Machine-learning estimates, not calculations

Pm-3m KZnF3(100) on F-43m InP(110) | estimated r2SCAN+rVV10 | work of separation 0.71 J m-2